Machine-learning estimates, not calculations

Within ML-predicted r2SCAN+rVV10, YH<sub>2</sub>(111) on HfTe<sub>3</sub>(001) is found to have a work per unit area to separate the interface into two free surfaces of 1.17 J/m².
Within ML-predicted r2SCAN+rVV10, BeS(110) on BiSe<sub>2</sub>(100) is found to have a work per unit area to separate the interface into two free surfaces of 0.45 J/m².
P63/mmc NbSe2(0001) on Fm-3m HoTe(100) was studied in ML-predicted r2SCAN+rVV10, where its work per unit area to separate the interface into two free surfaces equals 1.14 J/m².
Ta<sub>2</sub>GaC(0001) on PrAlO<sub>3</sub>(0001) was studied in ML-predicted r2SCAN+rVV10 (remark: this method failed a lab check: work of separation), where its work per unit area to separate the interface into two free surfaces equals 1.84 J/m².
Within ML-predicted r2SCAN+rVV10, Zr<sub>5</sub>Si<sub>3</sub>(10-10) on cubic PbTiO<sub>3</sub>(110) (remark: this method failed a lab check: work of separation) is found to have a work per unit area to separate the interface into two free surfaces of 3.2 J/m².
Sr(001) on top of LaOCl(001) (matlockite structure) was studied in ML-predicted r2SCAN+rVV10 (remark: this method failed a lab check: a work of adhesion's change between two substrates), where its reversible work per unit area to separate the interface into two free surfaces equals 0.36 J/m².
ScTe(10-10) on LaH<sub>2</sub>(111) was studied in ML-predicted r2SCAN+rVV10, where its work per unit area to separate the interface into two free surfaces equals 0.92 J/m².
P6/mmm ZrB2(10-11) on P42/mnm MoO2(001) was studied in ML-predicted r2SCAN+rVV10, where its work per unit area to separate the interface into two free surfaces equals 2.74 J/m².